Surrogate-model predictions for materials that may not exist (not calculations)

SnGeSi2 [I-42d], at 300 K; ML-DFT (r2SCAN); heat capacity weighted anharmonic linewidth percent of frequency: 0.25
CaIF [P4/nmm, No. 129], at a temperature of 300 K; ML-r2SCAN+rVV10; heat capacity weighted anharmonic linewidth percent of frequency: 3.23
Mg$_{3}$Al$_{3}$N$_{5}$ [P2$_{1}$, No. 4], at a temperature of 300 K; ML-DFT (r2SCAN); heat capacity weighted anharmonic linewidth percent of frequency: 0.62
calcium selenate (CaSeO$_{4}$) [Cmce, No. 64], at a temperature of 300 K; ML-DFT (r2SCAN); heat capacity weighted anharmonic linewidth percent of frequency: 2.59
RuSb$_{32}$O$_{47}$ [P1, No. 1], at a temperature of 300 K; ML-DFT (r2SCAN); heat capacity weighted anharmonic linewidth percent of frequency: 4.33
K$_{2}$ZnNiF$_{6}$ [Fm-3m, No. 225], at a temperature of 300 K; ML-r2SCAN+U; heat capacity weighted anharmonic linewidth percent of frequency: 4.89
Cu$_{2}$Mg(PO$_{4}$)$_{2}$ [P1, No. 1], at a temperature of 300 K; ML-DFT (r2SCAN); heat capacity weighted anharmonic linewidth percent of frequency: 1.78
K$_{2}$Zr$_{3}$OF$_{12}$ [R-3m, No. 166], at a temperature of 300 K; ML-DFT (r2SCAN); heat capacity weighted anharmonic linewidth percent of frequency: 3.62
Se$_{2}$F [P1, No. 1], at a temperature of 300 K; ML-r2SCAN+rVV10; heat capacity weighted anharmonic linewidth percent of frequency: 6.43
pyrochlore-type Pd$_{2}$In$_{2}$O$_{7}$, at a temperature of 300 K; ML-DFT (r2SCAN); heat capacity weighted anharmonic linewidth percent of frequency: 1.52
YBiO$_{3}$ [P-3m1, No. 164], at a temperature of 300 K; ML-r2SCAN+U; heat capacity weighted anharmonic linewidth percent of frequency: 3.46
BaGe$_{2}$O$_{4}$ [Imma, No. 74], at a temperature of 300 K; ML-DFT (r2SCAN); heat capacity weighted anharmonic linewidth percent of frequency: 3.70
Rb$_{2}$YPuO$_{6}$ [Fm-3m, No. 225], at a temperature of 300 K; ML-DFT (r2SCAN); heat capacity weighted anharmonic linewidth percent of frequency: 1.91
Cs10IClO12 [P1], at 300 K; ML-DFT (r2SCAN); heat capacity weighted anharmonic linewidth percent of frequency: 7.13
ordered GeTe$_{0.5}$Se$_{0.5}$ [R3m, No. 160], at a temperature of 300 K; ML-r2SCAN+rVV10; heat capacity weighted anharmonic linewidth percent of frequency: 2.22
BiZrMoO$_{6}$ [P4$_{2}$nm, No. 102], at a temperature of 300 K; ML-r2SCAN+U; heat capacity weighted anharmonic linewidth percent of frequency: 4.20
Be$_{2}$Zn$_{3}$Fe$_{5}$F$_{25}$ [P2$_{1}$/c, No. 14], at a temperature of 300 K; ML-r2SCAN+U; heat capacity weighted anharmonic linewidth percent of frequency: 4.69
Ba$_{2}$NiIrO$_{6}$ [Fm-3m, No. 225], at a temperature of 300 K; ML-DFT (r2SCAN); heat capacity weighted anharmonic linewidth percent of frequency: 1.65
La$_{2}$GeO$_{4}$Te [Pbcm, No. 57], at a temperature of 300 K; ML-DFT (r2SCAN); heat capacity weighted anharmonic linewidth percent of frequency: 1.85
Ba$_{4}$HfSn$_{3}$O$_{12}$ [P-1, No. 2], at a temperature of 300 K; ML-DFT (r2SCAN); heat capacity weighted anharmonic linewidth percent of frequency: 2.07
Al$_{6}$Ga$_{4}$Ru$_{5}$O$_{20}$F$_{10}$ [P-1, No. 2], at a temperature of 300 K; ML-DFT (r2SCAN); heat capacity weighted anharmonic linewidth percent of frequency: 1.06
Ba$_{3}$MgSb$_{2}$O$_{9}$ [P-3m1, No. 164], at a temperature of 300 K; ML-DFT (r2SCAN); heat capacity weighted anharmonic linewidth percent of frequency: 1.96
LaPtNbO6 [P312], at 300 K; ML-DFT (r2SCAN); heat capacity weighted anharmonic linewidth percent of frequency: 1.98
LiH$_{2}$SO$_{4}$ [Pmmm, No. 47], at a temperature of 300 K; ML-DFT (r2SCAN); heat capacity weighted anharmonic linewidth percent of frequency: 6.51
Ba$_{2}$HOCl [P2$_{1}$, No. 4], at a temperature of 300 K; ML-r2SCAN+rVV10; heat capacity weighted anharmonic linewidth percent of frequency: 3.00
Ba$_{3}$ZnAs$_{2}$O$_{9}$ [P6$_{3}$/mmc, No. 194], at a temperature of 300 K; ML-DFT (r2SCAN); heat capacity weighted anharmonic linewidth percent of frequency: 3.33
SnTe$_{6}$O$_{13}$ [P-1, No. 2], at a temperature of 300 K; ML-r2SCAN+U; heat capacity weighted anharmonic linewidth percent of frequency: 3.43
CaHgBr$_{4}$ [Cmc2$_{1}$, No. 36], at a temperature of 300 K; ML-DFT (r2SCAN); heat capacity weighted anharmonic linewidth percent of frequency: 7.17
Li$_{2}$SbF$_{5}$ [Pnma, No. 62], at a temperature of 300 K; ML-r2SCAN+U; heat capacity weighted anharmonic linewidth percent of frequency: 7.52
Ho(TiO$_{3}$)Cl [P2/m, No. 10], at a temperature of 300 K; ML-DFT (r2SCAN); heat capacity weighted anharmonic linewidth percent of frequency: 2.72
Ba$_{4}$S$_{6}$Br$_{3}$Cl [Pc, No. 7], at a temperature of 300 K; ML-DFT (r2SCAN); heat capacity weighted anharmonic linewidth percent of frequency: 4.74
Ca$_{4}$Cu$_{3}$SnO$_{9}$ [Pm-3n, No. 223], at a temperature of 300 K; ML-DFT (r2SCAN); heat capacity weighted anharmonic linewidth percent of frequency: 3.14